Estimates for ideal, clean interfaces

compound  theory  remark  W_sep [J/m²]
WC(10-10) (P-6m2)/YSi(010) (Cmcm) stack  surrogate r²SCAN+rVV10  -  3
P-3m1 Ag2F(10-10) on Fm-3m SrTe(100)  surrogate r²SCAN+rVV10  this method failed a lab check: work of separation  1.2
LiGa(100) (Fd-3m)/NiSi(111) (Pnma) stack  surrogate r²SCAN+rVV10  -  2.5
Ge(110) (Fd-3m)/RbGeI3(100) (Pm-3m) stack  surrogate r²SCAN+rVV10  -  0.51
LaCuO3(01-12) (R-3c)/W(110) (Im-3m) stack  surrogate r²SCAN+rVV10  -  5.94
GaSe(0001) (P-6m2)/RbO(011) (Immm) stack  surrogate r²SCAN+rVV10  -  0.25
PbS(110) (Fm-3m)/BAsO4(100) (I-4) stack  surrogate r²SCAN+rVV10  -  0.34
ScNi2(111) (Fd-3m)/GaAs(111)B (F-43m) stack  surrogate r²SCAN+rVV10  this method failed a lab check: work of separation  2.75
Ca4Bi2O(001) (I4/mmm)/K2PdCl4(001) (P4/mmm) stack  surrogate r²SCAN+rVV10  -  0.63
Ru(10-10) (P6_3/mmc)/YIr2(111) (Fd-3m) stack  surrogate r²SCAN+rVV10  -  4.11
V(100) (Im-3m)/Sr3P4(010) (Fdd2) stack  surrogate r²SCAN+rVV10  this method failed a lab check: work of separation  2.58
Ni3P(110) (I-4)/InGaSb2(112) (P-4m2) [zincblende (110)] stack  surrogate r²SCAN+rVV10  this method failed a lab check: work of separation  1.43
P63/mmc Mg(10-10) on I222 Ag2BaSnSe4(010)  surrogate r²SCAN+rVV10  this method failed a lab check: work of separation  1.19
B13C2(0001) (R-3m)/MoO2(100) (P4_2/mnm) stack  surrogate r²SCAN+rVV10  -  4
Ag(111) (Fm-3m)/CoSn(10-10) (P6/mmm) stack  surrogate r²SCAN+rVV10  -  2.29
Pb(111) on Ta-ended TaN(10−11) (tungsten carbide structure)  surrogate r²SCAN+rVV10  this method has passed no lab check, and failed one on pairs that react  2.4
TiRe(100) (Pm-3m)/SrCl2(111) (Fm-3m) stack  surrogate r²SCAN+rVV10  this method failed a lab check: work of separation  0.6
In(110) (I4/mmm)/PtSi(101) (Pnma) stack  surrogate r²SCAN+rVV10  -  1.9
PrMg(110) (Pm-3m)/ScAlN2(110) (Pmc2_1) [wurtzite (10-10)] stack  surrogate r²SCAN+rVV10  this method failed a lab check: work of separation  1.76
NiSi2(111) (Fm-3m)/SiTe2(01-11) (P-3m1) stack  surrogate r²SCAN+rVV10  -  0.89
Fm-3m Au(111) on P63/m Ti3Se4(10-10)  surrogate r²SCAN+rVV10  -  1.5
CoSi(111) (P2_13)/AlB2(0001) (P6/mmm) stack  surrogate r²SCAN+rVV10  -  4.27
C(0001) (P6_3/mmc)/RbLuO2(0001) (R-3m) stack  surrogate r²SCAN+rVV10  this method failed a lab check: work of separation  0.28
P63/mmc Sr(0001) on I41/a CaMoO4(001)  surrogate r²SCAN+rVV10  this method failed a lab check: work of separation  1.04